# ML estimates for known or invented materials (not first-principles results)

At the ML-r²SCAN level, amorphous Hf0.61Zr0.24Al0.12Si0.03O0.78N0.78 (remark: a learned potential made the glass) shows an ε(0) of 23.9.
According to ML-r²SCAN, Li3Y4AgSe4S4 [C2/m] has an E_f of -1.89 eV/atom.
According to ML-r2SCAN+U, Rb4Y2Se5 [C2/c] has an effective mass of holes of 2.17 mₑ.
According to ML-r2SCAN with HSE06's shift, amorphous Hf68Si24Y8 oxynitride with 48% N (remark: a learned potential made the glass; this method failed a lab check) has a predicted E_Tauc of 3.57 eV.